Calculated results with some random noise added

We ran approximate HSE06 on a nearest-neighbor pair of sulfur in place of one carbon atom and germanium replacing a silicon atom in 4H-SiC and found that its transition level for +2/+1 relative to the VBM is 2.69 eV.

We ran approximate HSE06 on the nearest-neighbour configuration of the S-on-Si substitution and the Ni interstitial in c-Si and found that its stabilization energy of the pair in S_Si(+2) + Ni_i(0) → S_Si–Ni_i(+2) is 0.01 eV.